{"compound": "interface between ScNiSi and 4H-SiC (0001)", "method": "ML-r2SCAN with HSE06 band edges", "remark": "this method failed a lab check", "φBn [eV]": 1.29}